formula	symmetry	case	theory	remark	result
Ni (001) deposited on IrSi (010) (MnP structure)	-	-	ML-r2SCAN+rVV10	this method failed a lab check	reversible work per unit area to separate the interface into two free surfaces 4.4 J m-2
trigonal Hg₄PoTe₃	P3₁21, no. 152	at 300 K	ML-r2SCAN+rVV10	-	isotopically pure κph 0.4 W/m-K